Ca incorporated on the Tb sublattice in Tb2S3 in Pnma was studied in ML-r2SCAN with HSE06 band edges (remark: further charges may be stable; 4f levels left out), where its ε(0/-) − E_v equals 0.1 eV. Within ML-DFT-HSE06, Ca incorporated on the Ba sublattice in BaAl4O7 in Pmn21 (remark: further charges may be stable) is found to have an ε(0/-) − E_v of 5.9 eV. Within ML-DD-RSH-CAM, a vacant K site in KGa2AsSe2 in P1 (remark: further charges may be stable) is found to have an ε(0/-) − E_v of 0.3 eV. Within ML-r2SCAN with HSE06 band edges, Mn on Ba's site in BaCO3 in Pnma (remark: further charges may be stable) is found to have an ε(0/-) − E_v of 5.3 eV. O incorporated on the As sublattice in Sr3AlAs3 in Cmce was studied in ML-r2SCAN+rVV10 with HSE06 band edges (remark: further charges may be stable), where its ε(0/-) − E_v equals 1.6 eV. N incorporated on the Te sublattice in Zn3BeTe4 in P-43m was studied in ML-r2SCAN+rVV10 with HSE06 band edges (remark: further charges may be stable), where its ε(0/-) − E_v equals 0.1 eV. Within ML-DD-RSH-CAM, Bi incorporated on the S sublattice in AgAlP2S6 in Fdd2 (remark: further charges may be stable) is found to have an ε(0/-) − E_v of 2.1 eV. A Sc antisite on the Sb site in Cs3ScFe4SbS9 in P-1 was studied in ML-r2SCAN+rVV10 with HSE06 band edges (remark: further charges may be stable), where its ε(0/-) − E_v equals 1.7 eV.